Estimates, from a fitted model

For each compound: ML-estimated linear coefficient of thermal expansion [10⁻⁶/K]; ML-estimated bulk modulus [GPa]; ML-estimated melting point T_m [K]; ML-estimated Debye θ [K]; ML-estimated formation enthalpy [eV atom⁻¹]
orthorhombic hafnium platinum oxide (Hf3PtO8) (Pbcn, orthorhombic) 5.7 208 2221 411 -3.00
lithium indium carbide (Li2InC) 19.6 54 1050 361 -0.07
hexagonal zirconium gallium germanide (ZrGaGe) (P6_3/mmc, hexagonal) 11.6 106 1632 381 -0.68
NdBi2BrS4 16.2 44.5 1240 210 -1.07
Na0.75CoS0.78O1.22 17.1 56 1150 338 -1.28
Nb-Mn compound Nb0.6Mn2.4 14.2 148 1652 419 -0.11
thallium triiodide 41.5 10.3 487 92.1 -0.34
C2I7Ta 27.1 12.5 640 114 -0.08
ZrRh3B0.27C0.73 8.2 238 1898 381 -0.70
TbV2BO8 4.9 120 1604 455 -2.85
B13O2 5.5 235 2415 1386 -0.76
samarium yttrium magnesium antimonide (Sm0.0005Y0.0095Mg3.49Sb2) 23.2 38.5 1244 233 -0.47